formula	space group	functional	estimated band gap [eV]
Al3Sn2Te12Ru6Pb	I-42m	ML-r2SCAN+rVV10	0.00